Approximate values from a learned model (not first-principles results)

an ML model of the study of adsorption in HSE06 (starting from r2SCAN's structures) run on ZrSiO4 [I41/a], (110) surface finished: CO adsorption energy (HSE06) = -0.50 eV
an ML model of an optimally tuned hybrid with spin-orbit coupling run on MgP2N6 [Pm] finished: estimated energy gap = 5.57 eV
ML-RPBE run on Sr4In5Al [P21/m], (101) surface finished: H adsorption energy (RPBE) = -0.30 eV
ML-DFT-HSE06 run on ScAlCO [P63mc], niobium-for-aluminum substitution (remark: further charges may be stable) finished: (+1/0) defect level above the top of the valence band = 1.67 eV
ML-DFT-r2SCAN run on Mo5Cu2Ga [Pmm2] finished: estimated energy gap = 0.00 eV
ML-DFT-HSE06 run on H24C21N4O4 [P21/c] finished: estimated energy gap = 3.32 eV
ML-DFT-r2SCAN run on Y2Zn3Ge3 [Pmmm] finished: unscreened plasma frequency = 5.86 eV
ML-DFT-r2SCAN run on CuMoS2 [Pc] finished: rigidity modulus = 47.7 GPa
ML-r2SCAN+rVV10 run on Th (111) on top of PdTe (10-10) (remark: this method failed a lab check) finished: work of separation = 2.63 J/m²
ML-DFT-r2SCAN run on Ag2LaCu2VO7 [P1] finished: effective mass of holes = 2.05 mₑ
an ML model of the study of adsorption in HSE06+D4 (starting from r2SCAN+rVV10's structures) run on Ti2NbNi2 [P4/mbm], (211) surface finished: adsorption energy ΔE_O calculated with HSE06+D4 = -3.13 eV
ML-DFT-r2SCAN run on HfMoAu2 [Pmm2] finished: estimated energy gap = 0.00 eV
ML-DFT-r2SCAN run on ordered CdAgRhSe2.5S0.5 [P21/c], (110) surface plane finished: ionization potential (IP) = 5.31 eV
ML-r2SCAN+rVV10 with HSE06 band edges run on SrSn (001) on top of MgO (100) (remark: this method failed a lab check) finished: n-SBH = 2.92 eV
ML-HSE06 with spin–orbit coupling run on CdS0.8125Se0.1875/MgS0.5Se0.25Te0.25 on GaSb(001) (remark: this method failed a lab check) finished: conduction band offset Ec(MgS0.5Se0.25Te0.25) − Ec(CdS0.8125Se0.1875) = 1.32 eV
ML-r2SCAN+rVV10 run on BeSnF4 [P21/m] finished: estimated energy gap = 4.76 eV